Re: ML-estimated formation enthalpy of CsBeH<sub>3</sub>
It's -0.30 eV/atom.
Re: ML-estimated band gap of GaAgSi<sub>3</sub>Se<sub>8</sub>
It's 2.15 eV.
Re: ML-estimated formation enthalpy of Ce<sub>3</sub>N<sub>4</sub>
It's -1.6 eV/atom.
Re: ML-estimated volume per atom of Ba<sub>3</sub>SnS<sub>5</sub>
It's 28.1 Å³.
Re: ML-estimated resistivity ρ of LaZr2TaNbB3
It's 1.53 μΩ cm.
Re: ML-estimated α_L of TaB1.89C0.03
It's 6.8 ppm/K.
Re: ML-estimated melting point of BBr9Rb2Se
It's 528 K.
Re: ML-estimated bulk modulus B of YbSi<sub>12</sub>
It's 57 GPa.
Re: ML-estimated in-plane lattice constant of Li<sub>0.99</sub>Na<sub>0.01</sub>InAg<sub>2</sub> [Fm-3m]
It's 0.5881 nm.
Re: ML-estimated volume per atom of Na<sub>0.3</sub>Li<sub>0.7</sub>IO<sub>4</sub>
It's 12.88 Å³.
Re: ML-estimated room-temperature thermal conductivity of Cd0.09Hg0.91Te
It's 0.62 W/(m K).
Re: ML-estimated band gap of In<sub>1.03</sub>Ga<sub>0.97</sub>HgSe<sub>4</sub>
It's 1.87 eV.
Re: ML-estimated volume per atom of CdPK<sub>5</sub>C<sub>4</sub>N<sub>2</sub>O<sub>4</sub>
It's 19.75 Å³.
Re: ML-estimated room-temperature thermal conductivity of Rb<sub>3</sub>DyTb<sub>2</sub>S<sub>6</sub>
It's 2.42 W/(m K).
Re: ML-estimated hardness of Cu<sub>2</sub>GeSeS<sub>2</sub>
It's 432 HV.
Re: ML-estimated volume per atom of Cs<sub>3</sub>Mn<sub>3</sub>V<sub>4</sub>O<sub>4.8</sub>S<sub>11.2</sub>
It's 23.8 Å³.